None of the values below was calculated or measured; each is a machine-learned estimate of what the named method would yield. Some random noise has been added.

For an extra Fe atom between lattice sites directly beside substitutional Cu in C, the binding energy (neutral pair relative to its separate neutral parts, positive if bound) expected from ML-estimated HSE06 is 5.21 eV.
Based on ML-estimated HSE06, the binding energy (drop in energy from two distant neutral defects to one neutral pair) for ZrO2 with an extra Ti atom between lattice sites sitting right next to one Mn atom in place of a host Zr atom is estimated at 7.0 eV.
For the first-neighbour pair formed by a single Re atom replacing W and an adsorbed O atom in monolayer WSe2, the defect-pair binding energy (all species neutral, positive for attraction) expected from ML-estimated HSE06 is 0.77 eV.
At the ML-estimated HSE06 level, the neutral-pair binding energy for Li on the In sublattice as a nearest neighbour of the Ta interstitial in In0.5Ga0.5As, with In and Ga in alternate (001) planes (the real alloy is mostly random) is about 1.82 eV.
For the binding energy (energy released when two neutral defects form a neutral pair) for one Li atom in an interstitial position and Te occupying one N site in adjacent positions in the β-Si3N4 lattice, the ML-estimated HSE06 value is 0.3 eV.
Method: ML-estimated HSE06; property: binding energy (cost of moving the two defects far apart, all species neutral); structure: the N-on-S substitution and the P-on-S substitution side by side in monolayer MoS2; value: about 1.0 eV.
The ML-estimated HSE06 result for the defect-pair binding energy of a single F atom replacing O and a single Ti interstitial on neighbouring sites in Sc2O3 (Ia-3) (remark: all defects neutral) is -0.6 eV.
ML-estimated HSE06 association energy (energy released on pairing, with all species neutral) for La on the Al sublattice and As on the Al sublattice on neighbouring sites in α-Al2O3: about 0.8 eV.
